Surrogate-model predictions

Task: estimate the ML-r2SCAN+rVV10 result for hexagonal YbSi2(10-11) on cubic Ac(111).
Answer: work of separation 1.9 J/m²

Task: estimate the ML-r2SCAN+rVV10 result for cubic Ge(100) on cubic BaZrO3(110).
Answer: work of separation 1.2 J/m²